Note: every value here is a machine-learned estimate of the named method's result; none was calculated or measured. Some random noise has been added.

Modelling an interface between IrGa and Si(111) containing an extra Cr atom between lattice sites (remark: an idealized interface) with ML-r2SCAN, one finds that the segregation energy per atom (most stable interface position minus a position inside the semiconductor) is -2.03 eV.
Result for C substituting for Si at the boundary between Si(111) and a film of Er5Si3 (remark: an idealized interface), ML-r2SCAN level, interfacial dopant segregation energy: about -0.8 eV.
Using ML-r2SCAN, we find that the segregation energy (negative when the best interface site is more stable than a site inside the semiconductor) for the Be/SiGe(001) interface with a substitutional S atom (remark: an idealized interface) is about -1.87 eV.
The ML-r2SCAN result for the dopant segregation energy of S on a host lattice site at the interface that Si(001) forms with ZrVSi (remark: an idealized interface) is -3.25 eV.
Next is V3Pd on Si(110) with In at a site normally held by Si at the interface (remark: an idealized interface), where ML-r2SCAN puts the interfacial dopant segregation energy at -1.5 eV.
Within ML-r2SCAN, the interfacial segregation energy (energy at the preferred interface site, taking the semiconductor interior as zero) for one Ge atom in place of a host Si atom at an interface site in the YRh2 (relaxed from COD 1537870)/Si(001) stack (remark: an idealized interface) comes to about 0.1 eV.
We consider an interstitial B atom sitting between the PtSi film and the Ge(111) surface (remark: an idealized interface), for which the ML-r2SCAN interface segregation energy (referenced to the dopant inside the semiconductor, negative if the best interface site attracts it) is about -2.33 eV.
For one B atom in place of a host Ge atom at the interface between CoSi2 (fluorite type) and Ge(111) (remark: an idealized interface), the ML-r2SCAN best-site segregation energy is 0.4 eV.
For a system consisting of the Nb interstitial placed at the amorphous HfTiO4-on-Si(001) interface (remark: an idealized interface; a learned potential made the glass), the ML-r2SCAN interface segregation energy (lowest-energy interface site minus semiconductor bulk site) is 0.55 eV.
In this work, the segregation energy per dopant atom for an interstitial N atom at the boundary between SiGe(110) and a film of Hf5Ge3 (Mn5Si3 type) (remark: an idealized interface) at the ML-r2SCAN level is -2.2 eV.
The ML-r2SCAN best-site segregation energy (interface minus semiconductor interior) for interstitial W at the interface of Be on Si(110) (remark: an idealized interface) is -2.37 eV.
